Rough figures, taken from calculations and perturbed at random

compound	symmetry	case	functional	remark	result
ZnTe	-	Al–Al defect pair (Al(Zn)–Al(Zn))	approximate HSE06	-	binding energy Eb for Al(Zn)^+ + Al(Zn)^+ -> (Al(Zn)-Al(Zn))^2+ (positive means attraction) -0.19 eV
β-Si3N4	P63/m, hexagonal	O–H defect pair (O(N)–H(i))	approximate HSE06	the host may rearrange around O_N(-1)	binding energy Eb for O(N)^- + H(i)^- -> (O(N)-H(i))^2- (positive means attraction) -0.02 eV
monoclinic Ga2O3	-	Al–Mg defect pair (Al(Ga)–Mg(Ga))	approximate HSE06	-	binding energy Eb for Al(Ga)^0 + Mg(Ga)^+ -> (Al(Ga)-Mg(Ga))^+ (positive means attraction) -0.42 eV
cassiterite (SnO2)	-	F–In defect pair (F(O)–In(Sn))	approximate HSE06	-	binding energy Eb for p-type limit, EF = Ev (positive means attraction) 0.28 eV
h-BN	-	O–O defect pair (O(N)–O(N))	approximate HSE06	-	binding energy Eb for O(N)^0 + O(N)^0 -> (O(N)-O(N))^0 (positive means attraction) 2.05 eV
ZrSiO4	I41/amd, tetragonal	Y–Y defect pair (Y(Zr)–Y(Zr))	approximate HSE06	-	binding energy Eb for Y(Zr)^- + Y(Zr)^0 -> (Y(Zr)-Y(Zr))^- (positive means attraction) 0.47 eV
MgO	-	Na–Ti defect pair (Na(Mg)–Ti(Mg))	approximate HSE06	-	binding energy Eb for Na(Mg)^- + Ti(Mg)^+ -> (Na(Mg)-Ti(Mg))^0 (positive means attraction) 0.27 eV
zinc blende SiC	-	B–P defect pair (B(C)–P(Si))	approximate HSE06	-	binding energy Eb for n-type limit, EF = Ec (positive means attraction) 0.91 eV
baddeleyite (ZrO2)	-	F–N defect pair (F(O)–N(O))	approximate HSE06	-	binding energy Eb for F(O)^0 + N(O)^- -> (F(O)-N(O))^- (positive means attraction) 0.22 eV
cubic CaF2	-	La–La defect pair (La(Ca)–La(Ca))	approximate HSE06	-	binding energy Eb for La(Ca)^0 + La(Ca)^+ -> (La(Ca)-La(Ca))^+ (positive means attraction) 0.6 eV
diamond cubic Si	Fd-3m	B on Si's site next to Pt on Si's site	approximate HSE06	-	binding energy Eb for B(Si)^- + Pt(Si)^0 -> (B(Si)-Pt(Si))^- (positive means attraction) 0.48 eV
InP	-	Sn–Sn defect pair (Sn(In)–Sn(In))	approximate HSE06	-	binding energy Eb for neutral pair from neutral constituents (positive means attraction) -0.49 eV
θ-Al2O3	-	N–vacancy defect pair (N(O)–V(Al))	approximate HSE06	N_O–v_Al can rearrange into a lower defect; the host may rearrange around v_Al(+1)	binding energy Eb for N(O)^2+ + V(Al)^+ -> (N(O)-V(Al))^3+ (positive means attraction) 6.13 eV
bixbyite In2O3	-	W–Zn defect pair (W(In)–Zn(In))	approximate HSE06	-	binding energy Eb for W(In)^3+ + Zn(In)^- -> (W(In)-Zn(In))^2+ (positive means attraction) 1.35 eV
GaAs	-	O–vacancy defect pair (O(As)–V(As))	approximate HSE06	O_As–v_As(-2) can rearrange into a lower defect; the host may rearrange around O_As–v_As(-2); O_As–v_As can rearrange into a lower defect; the host may rearrange around O_As(-1); v_As can rearrange into a lower defect	binding energy Eb for n-type limit, EF = Ec (positive means attraction) 0.61 eV
alpha-quartz SiO2	P3221	P on Si's site next to S on O's site	approximate HSE06	-	binding energy Eb for P(Si)^- + S(O)^0 -> (P(Si)-S(O))^- (positive means attraction) 0.9 eV
monoclinic HfO2	P21/c	Mg on Hf's site next to N on O's site	approximate HSE06	the host may rearrange around Mg_Hf–N_O(+5); Mg_Hf–N_O(+5) may not be converged; the host may rearrange around Mg_Hf(+1)	binding energy Eb for Mg(Hf)^+ + N(O)^4+ -> (Mg(Hf)-N(O))^5+ (positive means attraction) 2.54 eV
zinc blende SiGe	F-43m, cubic	B–F defect pair (B(Si)–F(i)), alloy in an ordered configuration	approximate HSE06	B_Si–F_i(0) can rearrange into a lower defect; B_Si–F_i can rearrange into a lower defect; B_Si(-1) can rearrange into a lower defect; F_i(+1) can rearrange into a lower defect; F_i can rearrange into a lower defect	binding energy Eb for B(Si)^- + F(i)^+ -> (B(Si)-F(i))^0 (positive means attraction) 0.39 eV
cuprite (Cu2O)	-	Cl–Zn defect pair (Cl(O)–Zn(Cu))	approximate HSE06	-	binding energy Eb for neutral pair from neutral constituents (positive means attraction) 0.84 eV
HfZrO4	Pc, monoclinic	Mg–Ta defect pair (Mg(Hf)–Ta(Hf)), alloy in an ordered configuration	approximate HSE06	the host may rearrange around Mg_Hf–Ta_Hf(+2); the host may rearrange around Mg_Hf(+1); a lower state of Mg_Hf(+1) may be missing	binding energy Eb for Mg(Hf)^+ + Ta(Hf)^+ -> (Mg(Hf)-Ta(Hf))^2+ (positive means attraction) -0.04 eV
α-quartz GeO2	P3121	Hf on Ge's site next to N on O's site	approximate HSE06	-	binding energy Eb for Hf(Ge)^0 + N(O)^+ -> (Hf(Ge)-N(O))^+ (positive means attraction) 0.58 eV
wurtzite ZnO	P63mc	Mg on Zn's site next to S on O's site	approximate HSE06	-	binding energy Eb for Mg(Zn)^0 + S(O)^0 -> (Mg(Zn)-S(O))^0 (positive means attraction) -0.35 eV